Estimates from a network trained on simulations (not simulated directly).

compound & space group & functional & electron effective mass m$_{e}$* along the c direction [m_0] \\
\hline
Fr$_{3}$PbZn$_{2}$F$_{9}$ (francium lead zinc fluoride) & P$\bar{3}$m1, no. 164 & ML-DFT-r2SCAN & 0.61 \\